None of the values below was calculated or measured; each is a machine-learned estimate of what the named method would yield. Some random noise has been added.

This section concerns sulfur on the Si sublattice at the buried interface of Y$_{3}$Ge$_{5}$-covered Si(111) (remark: an idealized interface), whose energy of segregation (dopant at the optimal interface site minus dopant in the semiconductor) in ML-estimated r2SCAN is -1.1 eV.
Checked the ML-estimated r2SCAN dopant segregation energy (best interface site relative to the semiconductor interior, negative if the interface is preferred) for W$_{5}$Si$_{3}$ (W5Si3 type) on Si(111) with the vanadium interstitial at the interface (remark: an idealized interface) and got about -2.9 eV.
We consider a single sodium interstitial at the junction of In and Si(111) (remark: an idealized interface), for which the ML-estimated r2SCAN dopant segregation energy (positive if the dopant prefers the semiconductor interior to every interface site) is -2.09 eV.
For tin at a site normally held by Si at the plane of contact between a-HfO$_{1.22}$N$_{0.52}$ and SiGe(001) (remark: an idealized interface; a learned potential made the glass), the ML-estimated r2SCAN segregation energy (minimum dopant energy over interface sites minus its energy within the semiconductor) is 0.2 eV.
For the V$_{5}$Si$_{3}$/SiGe(001) heterointerface hosting one boron atom in place of a host Si atom (remark: an idealized interface), ML-estimated r2SCAN gives the dopant segregation energy (best interface site relative to the semiconductor interior, negative if the interface is preferred) as -1.93 eV.
For aluminum on a host lattice site at the interface between Ti$_{3}$Pt$_{5}$ (relaxed from COD 1522192) and Si(111) (remark: an idealized interface), the solute segregation energy (energy with the dopant at its preferred interface site less that with it in the semiconductor) expected from ML-estimated r2SCAN is -1.9 eV.
This section concerns one sodium atom in an interstitial position at the interface between TiAl and Ge(111) (remark: an idealized interface), whose interface segregation energy in ML-estimated r2SCAN is about -0.3 eV.
At the ML-estimated r2SCAN level, the bulk-to-interface transfer energy (dopant energy at the best interface site minus that in the semiconductor) for tin at a site normally held by Si located at the Si(111)/Ni$_{3}$Ge boundary (remark: an idealized interface) is -0.3 eV.
Property: segregation energy (minimum dopant energy over interface sites minus its energy within the semiconductor); system: the Al/SiGe(110) interface with one ruthenium atom in an interstitial position (remark: an idealized interface); ML-estimated r2SCAN value: -3.9 eV.
[ML-estimated r2SCAN] The best-site segregation energy (interface minus semiconductor interior) for tin substituting for Si at an interface site in the ReSi/SiGe(001) stack (remark: an idealized interface) is -0.2 eV.
As for a single aluminum atom replacing Si at the Pb (fcc)/SiGe(110) interface (remark: an idealized interface), the interfacial segregation energy (energy at the preferred interface site, taking the semiconductor interior as zero) with ML-estimated r2SCAN comes out at about -0.92 eV.
The ML-estimated r2SCAN number for the interface segregation energy (lowest-energy interface site minus semiconductor bulk site) of a substitutional boron atom located at the SiGe(001)/NbSi$_{2}$ boundary (remark: an idealized interface) is -0.55 eV.
The ML-estimated r2SCAN number for the minimum segregation energy (interface minus semiconductor interior, at the most favourable site) of interstitial titanium at the boundary between SiGe(001) and a film of HfGe (FeB type) (remark: an idealized interface) is -2.3 eV.
The short answer is that the ML-estimated r2SCAN best-site segregation energy for an interface between a-AlO$_{1.29}$N$_{0.14}$ and Si(001) containing the Al_Si substitutional defect (remark: an idealized interface; a learned potential made the glass) is about -1.40 eV.
We report the ML-estimated r2SCAN segregation energy (dopant energy at the best interface site minus that inside the semiconductor) for a substitutional phosphorus atom located at the Si(111)/Lu$_{3}$Si$_{5}$ boundary (remark: an idealized interface) as -0.5 eV.
What does ML-estimated r2SCAN give for the dopant segregation energy (positive if the dopant prefers the semiconductor interior to every interface site) of an extra silver atom between lattice sites at the interface that SiGe(001) forms with Hf$_{5}$Ge$_{3}$ (remark: an idealized interface)? -2.2 eV.
Checked the ML-estimated r2SCAN best-site segregation energy (interface minus semiconductor interior) for a single tungsten interstitial at the interface of Si(001) with an overlayer of LaSn$_{3}$ (remark: an idealized interface) and got about -2.6 eV.
